Machine-learning estimates, not calculations

ZrSi2(010)/Zr3Si(100) interface by ML-predicted r2SCAN+rVV10 → separation work 3.5 J/m2